Q: What does ML-DFT-r2SCAN give for TiFe4Al2C3 in R-3m?
A: The intrinsic resistivity at 300 K is 48 μΩ·cm.

Q: What does ML-r2SCAN+rVV10 give for the Sc–Pr antisite pair in Pr3ScN in Pm-3m (charge: 0)?
A: The formation energy of a pair of neighbouring anti-site defects is 0.5 eV.

Task: estimate the ML-DFT-r2SCAN result for VIr in Cmmm.
Answer: estimated band gap 0.0 eV

Q: What does ML-r2SCAN with hybrid band edges give for amorphous LaNbO4 on InGaAs2 (remark: a learned potential made the glass; this method failed a lab check)?
A: The conduction-band offset ΔE_c (insulator minus the semiconductor) is 2.3 eV.

Q: What does ML-r2SCAN with HSE06 band edges give for a RhGa/cadmium telluride (001) Schottky contact (remark: this method failed a lab check)?
A: The barrier height Φ_Bn is 0.4 eV.

Q: What does ML-HSE06+SOC give for AlAs0.4375Sb0.5625/AlAs0.1875Sb0.8125 on In0.875Al0.125As(001) (remark: this method failed a lab check)?
A: The barrier height for holes going from the first layer to the second layer is -0.1 eV.

Q: What does ML-r2SCAN+U give for the (11-20) surface of PbNi6Mn2S3O18 in P63/m?
A: The ionization energy is 5.8 eV.

Q: What does ML-r2SCAN+rVV10 with HSE06 band edges give for the CuAu-I-type platinum manganese (110)/tetragonal copper aluminum disulfide (101) interface (remark: this method failed a lab check)?
A: The barrier height Φ_Bn is 1.9 eV.